Cs$_{5}$In$_{5}$Hg$_{5}$Se$_{9}$S$_{6}$ (space group P1, No. 1), (111) facet by ML-r²SCAN+rVV10 → surface energy σ 0.36 J m⁻²
Sc3TaTh2N6 (space group C2/m) by ML-r2SCAN meta-GGA → shear modulus of elasticity 132 GPa
AlIn$_{7}$Te$_{3}$O$_{9}$ (space group I$\bar{4}$, No. 82), O vacancy (V$_{O}$) diffusion, ion charge: -2, path: the easiest by ML-r²SCAN on a learned potential's paths → migration energy barrier 0.98 eV
In$_{0.4375}$Al$_{0.5625}$As$_{0.375}$Sb$_{0.625}$/GaSb, strained to AlP$_{0.3125}$Sb$_{0.6875}$ (001) by ML-HSE06 + spin-orbit coupling (remark: this method failed a lab check) → barrier height for holes going from In$_{0.4375}$Al$_{0.5625}$As$_{0.375}$Sb$_{0.625}$ to GaSb -0.43 eV
C32H28Ni3Cl6S10 (space group P-1) by ML-r²SCAN+rVV10 → effective mass of electrons 6.0 m_0
Hf$_{2}$NbMoV$_{4}$ (space group R$\bar{3}$m, No. 166), (01$\bar{1}$8) facet by ML-RPBE → DFT (RPBE) adsorption energy for C* 0.29 eV
amorphous Ge22Ga4Te40Se34 by ML-r²SCAN+rVV10 (remark: a learned potential made the glass) → density ρ 4.91 g cm⁻³
Ni$_{2}$IrInB (space group P4/mmm, No. 123), single Ir ↔ In site swap, charge: 0 by ML-r2SCAN meta-GGA → antisite pair formation energy (nearby sites) 2.66 eV
Ti2VNi12Cr (space group P-6m2), (0001) surface by ML-RPBE → ΔE_N$_{2}$* (RPBE) -0.49 eV
a-Hf$_{0.5}$Mg$_{0.5}$O$_{0.91}$N$_{0.39}$ on top of Ge by ML-r²SCAN with hybrid band edges (remark: a learned potential made the glass; this method failed a lab check) → electron tunneling barrier 2.17 eV
Sc$_{3}$Mn$_{2}$Nb$_{3}$Al$_{6}$Rh$_{4}$ (space group I$\bar{4}$m2, No. 119) by ML-r2SCAN meta-GGA → E$_{f}$ -0.66 eV atom⁻¹
La5Ge3N (space group P63/mcm), (10-10) surface by ML-r2SCAN meta-GGA → DFT-r2SCAN adsorption energy of atomic fluorine -2.71 eV
Mg$_{3}$BeSe$_{4}$ (space group P$\bar{4}$3m, No. 215), neutral V$_{Se}$, selenium chemical potential at its upper limit by ML-r2SCAN meta-GGA → defect formation enthalpy ΔH$_{f}$ 4.44 eV
GaSb$_{0.25}$As$_{0.75}$/AlP$_{0.125}$As$_{0.875}$, strained to GaAs (001) by ML-HSE06 + spin-orbit coupling (remark: this method failed a lab check) → barrier height for electrons going from GaAs$_{0.75}$Sb$_{0.25}$ to AlAs$_{0.875}$P$_{0.125}$ -0.02 eV
La$_{3}$Sc$_{5}$Si$_{4}$O$_{26}$ (space group P$\bar{1}$, No. 2), migration of the La interstitial, ion charge: 3, path: the easiest by ML-r²SCAN on a learned potential's paths → migration energy barrier 1.83 eV
FeBi$_{8}$ (space group C2/m, No. 12), neutral V$_{Fe}$, iron chemical potential at its upper limit by ML-r2SCAN meta-GGA → defect formation enthalpy ΔH$_{f}$ -0.15 eV
CdAl$_{4}$As$_{4}$Se (space group Imm2, No. 44), temperature: 300 by ML-r2SCAN meta-GGA → κ$_{L}$ (avg., isotopically pure, 300 K, r2SCAN-BTE) 13.8 W m⁻¹ K⁻¹
Ta$_{2}$Se/1L MoSe$_{2}$ contact by ML-r²SCAN+rVV10 → ideal work of separation (unrelaxed) 0.35 J m⁻²
Ni$_{5}$CoSe$_{4}$ (space group Pmma, No. 51) by ML-DFT (PBEsol) → predicted electronic band gap 0.00 eV
Ba6IrSe2Br3 (space group C2/m) by ML-r²SCAN+rVV10 → predicted electronic band gap 0.00 eV
NaBeGaTe$_{3}$ (space group Cm, No. 8) by ML-r²SCAN+rVV10 → shear modulus of elasticity 15.1 GPa
Ga$_{2}$SeO$_{6}$ (space group R3, No. 146) by ML-HSE06 hybrid DFT → predicted electronic band gap 3.13 eV
CoPt$_{3}$Bi$_{8}$ (space group P2/m, No. 10), (11$\bar{2}$) facet by ML-r²SCAN+rVV10 → surface energy σ 0.89 J m⁻²
ThAsH (space group P$\bar{6}$m2, No. 187) by ML-r2SCAN meta-GGA → hole eff. mass 0.40 m_0